Surrogate-model predictions

3C-carborundum, diffusion of the O<sub>Si</sub>-v<sub>Si</sub> complex, 2- charge state by estimated hybrid DFT (HSE06) → migration barrier 6.17 eV
zircon-type hafnium(IV) silicate, N<sub>i</sub> migration, 1- charge state by estimated hybrid DFT (HSE06) → migration barrier 1.37 eV
rutile germanium(IV) oxide in P4<sub>2</sub>/mnm, Na<sub>i</sub>-F<sub>O</sub> associate by ML-estimated hybrid DFT (HSE06) → binding energy E<sub>b</sub> (energy released on pairing) for (F<sub>O</sub>-Na<sub>i</sub>)<sup>••</sup> from F<sub>O</sub><sup>•</sup> + Na<sub>i</sub><sup>•</sup> -0.3 eV
monoclinic zirconium(IV) oxide, C<sub>i</sub>-C<sub>Zr</sub> associate by ML-hybrid DFT (HSE06) → binding energy E<sub>b</sub> (energy released on pairing) for Fermi level at the host's own trapped hole's level 1.61 eV
zinc-blende cadmium(II) telluride, B<sub>i</sub> migration, 1- charge state by estimated DFT (r2SCAN) → migration barrier 0.76 eV
cubic yttrium sesquioxide in Ia-3, Mo<sub>Y</sub>-Cl<sub>O</sub> associate by estimated hybrid DFT (HSE06) (remark: shallow levels aren't counted) → E(-2/-3) - E<sub>VBM</sub> 5.61 eV
Ga2O3 in C2/m, Au migration by the interstitial mechanism, β-phase, charge +2 by surrogate DFT (r2SCAN) → migration barrier 0.62 eV
tetragonal tin(II) oxide, Ag<sub>i</sub> migration, 2+ charge state by estimated hybrid DFT (HSE06) → migration barrier 0.54 eV
2H-tungsten(IV) sulfide, Nb<sub>W</sub>-Hf<sub>W</sub> associate by estimated hybrid DFT (HSE06) (remark: shallow levels aren't counted) → E(-1/-2) - E<sub>VBM</sub> 0.68 eV
wurtzite gallium mononitride, W<sub>i</sub> migration, 1+ charge state by ML-estimated DFT (r2SCAN) → migration barrier 1.13 eV
wurtzite beryllium monoxide in P6<sub>3</sub>mc, Cl<sub>i</sub>-Zn<sub>Be</sub> associate by estimated hybrid DFT (HSE06) → binding energy E<sub>b</sub> (energy released on pairing) for (Zn<sub>Be</sub>-Cl<sub>i</sub>)′′′ from Zn<sub>Be</sub>′′ + Cl<sub>i</sub>′ 0.58 eV
InGaZnO4 in P2/m, Ge on In's site next to W on Ga's site, an ordered alloy by estimated hybrid DFT (HSE06) (remark: shallow levels aren't counted) → E(+4/+3) - E<sub>VBM</sub> 1.82 eV
zinc-blende aluminium arsenide, Br<sub>i</sub> migration, 1- charge state by surrogate DFT (r2SCAN) → migration barrier 1.1 eV
β-trisilicon tetranitride, Te<sub>i</sub> migration, neutral charge state by surrogate hybrid DFT (HSE06) → migration barrier 0.24 eV
zinc-blende boron monoarsenide, diffusion of the Ni<sub>B</sub>-v<sub>B</sub> complex, 2+ charge state by estimated DFT (r2SCAN) → migration barrier 3.71 eV
rock-salt magnesium monoxide, Ti<sub>i</sub> migration, neutral charge state by ML-estimated DFT (r2SCAN) → migration barrier 0.72 eV
c-elemental silicon, Sn<sub>Si</sub>-F<sub>Si</sub> associate by surrogate hybrid DFT (HSE06) (remark: shallow levels aren't counted) → E(0/-1) - E<sub>VBM</sub> 0.94 eV
wurtzite aluminium nitride, diffusion of the Re<sub>Al</sub>-v<sub>Al</sub> complex, 1+ charge state by ML-DFT (r2SCAN) → migration barrier 3.09 eV
cubic Sc2O3 in Ia-3, P on O's site next to W on Sc's site by surrogate hybrid DFT (HSE06) (remark: shallow levels aren't counted) → E(+8/+6) - E<sub>VBM</sub> 1.51 eV
alpha-aluminum(III) oxide in R-3c, Ga<sub>Al</sub>-Br<sub>O</sub> associate by ML-estimated hybrid DFT (HSE06) (remark: shallow levels aren't counted) → E<sub>CBM</sub> - E(+2/+1) 7.82 eV
zinc-blende indium monophosphide, O<sub>P</sub>-Ni<sub>In</sub> associate by ML-hybrid DFT (HSE06) → binding energy E<sub>b</sub> (energy released on pairing) for n-type limit, E<sub>F</sub> = E<sub>c</sub> 0.6 eV
A-lanthanum sesquioxide, v<sub>O</sub>-Sn<sub>La</sub> associate by ML-hybrid DFT (HSE06) (remark: shallow levels aren't counted) → E(+3/+1) - E<sub>VBM</sub> 3.28 eV
bixbyite diindium trioxide, Be<sub>In</sub>-As<sub>O</sub> associate by estimated hybrid DFT (HSE06) → binding energy E<sub>b</sub> (energy released on pairing) for (As<sub>O</sub>-Be<sub>In</sub>)<sup>••</sup> from As<sub>O</sub><sup>•••</sup> + Be<sub>In</sub>′ 3.18 eV
zirconium(IV) silicate in I4<sub>1</sub>/amd, Lu<sub>Zr</sub>-Cl<sub>O</sub> associate by ML-predicted hybrid DFT (HSE06) → binding energy E<sub>b</sub> (energy released on pairing) for p-type limit, E<sub>F</sub> = E<sub>v</sub> 0.53 eV
diamond-cubic Ge in Fd-3m, B on Ge's site next to interstitial Mn by ML-hybrid DFT (HSE06) → binding energy E<sub>b</sub> (energy released on pairing) for neutral pair from neutral constituents 1.09 eV
rutile tin(IV) oxide, Ti<sub>i</sub> migration, 2+ charge state by ML-predicted DFT (r2SCAN) → migration barrier 1.03 eV
hafnium zirconate in Pc, Co<sub>i</sub>-Al<sub>Zr</sub> associate, chemically ordered alloy by ML-hybrid DFT (HSE06) → binding energy E<sub>b</sub> (energy released on pairing) for neutral pair from neutral constituents 3.94 eV
fcc metallic silver, diffusion of the Au<sub>Ag</sub>-v<sub>Ag</sub> complex by estimated DFT (r2SCAN) → migration barrier 0.72 eV
rutile TiO2 in P42/mnm, Ti on O's site next to interstitial Be by ML-estimated hybrid DFT (HSE06) (remark: shallow levels aren't counted) → E(+2/+1) - E<sub>VBM</sub> 3.08 eV
alpha-quartz SiO2 in P3221, Cu on Si's site next to interstitial Na by ML-estimated hybrid DFT (HSE06) → binding energy E<sub>b</sub> (energy released on pairing) for neutral pair from neutral constituents 7.53 eV
cuprite (Cu2O), B on Cu's site next to interstitial Co by estimated hybrid DFT (HSE06) (remark: shallow levels aren't counted) → E(+1/0) - E<sub>VBM</sub> 1.48 eV
hexagonal boron nitride, W<sub>B</sub>-F<sub>N</sub> associate by ML-estimated hybrid DFT (HSE06) (remark: shallow levels aren't counted) → E(0/-1) - E<sub>VBM</sub> 4.13 eV